In place of calculations or measurements, all entries below give a machine-learned model's estimate of what the named method would yield. Some random noise has been added.

Going by ML-predicted r2SCAN meta-GGA, the relaxed work of separation (cost per unit area of detaching the film, with the impurity on the more favourable face) for the Pb(001)/WO2(111) junction incorporating N at a coverage of 1.44 ML (remark: not checked against measurements) should be about 0.7 J m⁻².
Note on an overlayer of Re(0001) on baddeleyite-type ZrO2(-111) with H at a dose of 8.3e14 cm^-2 at the buried interface (remark: not checked against measurements): relaxed interfacial work of separation with ML-predicted r2SCAN meta-GGA is about 0.6 J m⁻².
In the ML-predicted r2SCAN meta-GGA description of Cu(111) in contact with N-terminated tungsten carbide-type TaN(10-12) across an interface containing 7.8e14 atoms/cm² of Cl (remark: not checked against measurements), the relaxed work of adhesion is 0.1 J m⁻².
For reference, the ML-predicted r2SCAN meta-GGA energy of segregation (dopant at the optimal interface site minus dopant in the semiconductor) for interstitial Fe at the interface between V3Si and SiGe(110) (remark: an idealized interface) is about -2.5 eV.
Evaluating the relaxed work of separation for an overlayer of Rh(001) on LiNbO3(11-20) with S at an areal density of 11.0 nm^-2 at the buried interface (remark: not checked against measurements) with ML-predicted r2SCAN meta-GGA gives 0.12 J m⁻².
Note on Zr on the Si site adjacent to In on the Si site in zinc blende SiGe (ordered alloy phase): binding energy of the complex (neutral pair from neutral constituents, positive = bound) with ML-predicted HSE06 hybrid DFT is about 0.6 eV.
According to ML-predicted HSE06 hybrid DFT, the binding energy (separated minus paired, all defects neutral) for a complex of a single S adatom and an extra Cu atom on the monolayer at nearest-neighbour separation in 1L MoTe2 equals 1.3 eV.
In this work, the complex binding energy (neutral defects, positive = bound) for the Sc_Si–W_i pair in ZrSiO4 (#141) at the ML-predicted HSE06 hybrid DFT level is 5.3 eV.
According to ML-predicted HSE06 hybrid DFT, the pairwise binding energy for a vacant Se site with Sr at a site normally held by W as its nearest neighbour in 1L WSe2 (remark: all defects neutral) equals about 2.0 eV.
